Estimated by a model fitted to DFT

the orthorhombic Ag₃Sn (021)/tetragonal Hf₅Te₄ (110) interface was studied in surrogate r²SCAN+rVV10, where its interface separation energy equals 1.12 J/m2.

Ga (010) in contact with wolframite-structured ZnWO₄ (010) was studied in surrogate r²SCAN+rVV10 (remark: this method failed a lab check: a work of adhesion's change between two substrates), where its work of interfacial separation per unit area equals 0.54 J/m2.

the cubic Laves phase NdPt₂ (110)/tetragonal Ti₂N (111) interface was studied in surrogate r²SCAN+rVV10, where its interface separation energy equals 3.72 J/m2.

Within surrogate r²SCAN+rVV10, P63mc MgTe(10-10) on Fmmm Cs2P3(001) is found to have an interface separation energy of 0.22 J/m2.

Within surrogate r²SCAN+rVV10, the orthorhombic YGe₃ (001)/monoclinic Nb₆C₅ (111̄) interface is found to have an interface separation energy of 2.72 J/m2.

Within surrogate r²SCAN+rVV10, the NaCl-type InTe (111)/trigonal Ni₂In₃ (011̄1) interface is found to have an interface separation energy of 1.17 J/m2.

the tetragonal FePt (101)/CsCl-type HoRh (111) interface was studied in surrogate r²SCAN+rVV10, where its interface separation energy equals 3.37 J/m2.

the monoclinic Lu₂SiO₅ (201̄)/monoclinic Y₂GeO₅ (201̄) interface was studied in surrogate r²SCAN+rVV10, where its interface separation energy equals 3.02 J/m2.

the orthorhombic YSi (001)/face-centered cubic Ni (111) interface was studied in surrogate r²SCAN+rVV10, where its interface separation energy equals 3.18 J/m2.

the monoclinic Ta₂Se₃ (101̄)/orthorhombic perovskite BaTiO₃ (010) interface was studied in surrogate r²SCAN+rVV10 (remark: this method failed a lab check: work of separation), where its interface separation energy equals 0.7 J/m2.

Within surrogate r²SCAN+rVV10, TiAl(101) on Nb2O5(111) (B-type pentoxide structure) (remark: this method failed a lab check: a work of adhesion's change between two substrates) is found to have a work of interfacial separation per unit area of 2.27 J/m2.

Os (0001) in contact with Ru-terminated caesium chloride-structured RuSi (111) was studied in surrogate r²SCAN+rVV10 (remark: this method has passed no lab check, and failed one on pairs that react), where its work of interfacial separation per unit area equals 4.3 J/m2.

Within surrogate r²SCAN+rVV10, P63/m Si3N4(10-10) on R-3m RbLaS2(0001) is found to have an interface separation energy of 0.65 J/m2.

Within surrogate r²SCAN+rVV10, the delafossite PtCoO₂ (0001)/hexagonal TaSi₂ (101̄0) interface is found to have an interface separation energy of 5.66 J/m2.

Within surrogate r²SCAN+rVV10, the B2 NdZn (110)/tetragonal KAgO (110) interface (remark: this method failed a lab check: work of separation) is found to have an interface separation energy of 1.49 J/m2.

the pyrochlore Bi₂Ir₂O₇ (110)/cubic CoSi (110) interface was studied in surrogate r²SCAN+rVV10, where its interface separation energy equals 2.32 J/m2.

Within surrogate r²SCAN+rVV10, Fm-3m YB12(100) on Pm-3m TiIr3(100) is found to have an interface separation energy of 5.94 J/m2.

the tetragonal Ta₂Se (001)/cubic CsF (100) interface was studied in surrogate r²SCAN+rVV10 (remark: this method failed a lab check: work of separation), where its interface separation energy equals 0.27 J/m2.

Within surrogate r²SCAN+rVV10, the monoclinic TiO (201)/cubic ScSb (100) interface is found to have an interface separation energy of 1.78 J/m2.

Within surrogate r²SCAN+rVV10, the tetragonal BaNb₄O₆ (100)/monoclinic Ga₂O₃ (100) interface (remark: this method failed a lab check: work of separation) is found to have an interface separation energy of 2.48 J/m2.

Within surrogate r²SCAN+rVV10, Ir (001) in contact with spinel-structured ZnGa₂O₄ (001) (remark: this method failed a lab check: a work of adhesion's change between two substrates) is found to have a work of interfacial separation per unit area of 1.57 J/m2.

the hexagonal Ta₂AlC (0001)/monoclinic Te₂O₅ (001) interface was studied in surrogate r²SCAN+rVV10 (remark: this method failed a lab check: work of separation), where its interface separation energy equals 3.52 J/m2.

Within surrogate r²SCAN+rVV10, the cubic YZn (100)/cubic MgAl₂O₄ (100) interface (remark: this method failed a lab check: work of separation) is found to have an interface separation energy of 2.5 J/m2.

the cubic SrZrO₃ (100)/cubic AlAs (100) interface was studied in surrogate r²SCAN+rVV10, where its interface separation energy equals 1.88 J/m2.

the bcc Cs (110)/cubic LuRh₂ (111) interface was studied in surrogate r²SCAN+rVV10, where its interface separation energy equals 1.15 J/m2.

the CsCl-type TiRe (100)/orthorhombic perovskite SrRuO₃ (100) interface was studied in surrogate r²SCAN+rVV10, where its interface separation energy equals 3.51 J/m2.

Cmcm Pd3S(111) on R-3m Ca2AsI(0001) was studied in surrogate r²SCAN+rVV10 (remark: this method failed a lab check: work of separation), where its interface separation energy equals 0.81 J/m2.

the cubic AuZn (110)/trigonal MgBe₂N₂ (101̄1) interface was studied in surrogate r²SCAN+rVV10 (remark: this method failed a lab check: work of separation), where its interface separation energy equals 0.89 J/m2.

Within surrogate r²SCAN+rVV10, the antiperovskite Ti₃AlC (100)/rhombohedral AlF₃ (112̄0) interface (remark: this method failed a lab check: work of separation) is found to have an interface separation energy of 0.98 J/m2.

the trigonal HfS₂ (0001)/rhombohedral RbSmSe₂ (101̄4) interface was studied in surrogate r²SCAN+rVV10, where its interface separation energy equals 0.35 J/m2.

Within surrogate r²SCAN+rVV10, the cubic Co₂MnSi (211)/cubic VH₂ (111) interface is found to have an interface separation energy of 2.85 J/m2.

the hexagonal FeSn (202̄1)/hexagonal Zn (0001) interface was studied in surrogate r²SCAN+rVV10, where its interface separation energy equals 1.5 J/m2.